Output of a DFT surrogate for known or invented materials (not simulated directly):

We ran ML-r2SCAN+rVV10 shifted to the HSE06 gap on K2Rb4Zr3I3Br15 (Pmmm) and found that its index of refraction n for 589 nm light is 2.0.
We ran ML-r2SCAN meta-GGA on tetragonal InPd3Mg2As4 (P-4m2, no. 115) and found that its imaginary dielectric function ε2 (interband only) at 1.5 eV is 16.
We ran ML-r2SCAN+rVV10 on Ge3Se2Cl3F17 (R-3m) and found that its predicted volume deformation potential of the minimum direct band gap is -0.3 eV.
We ran ML-r2SCAN+rVV10 shifted to the HSE06 gap on hexagonal AlMnY3Se7 (P-62c, no. 190) and found that its n∞ is 2.7.